Rough figures, taken from calculations and perturbed at random

approximate HSE06 gives a N_O substitution paired with a Ti atom occupying a Hf site in monoclinic HfO2 a transition level above valence band (+2/-1) of 1.92 eV.